Estimated by a model fitted to DFT

With estimated r2SCAN+rVV10, we obtain for hexagonal VB2(10-12) on orthorhombic MoGe2(001) a work of separation of 3.64 J/m^2.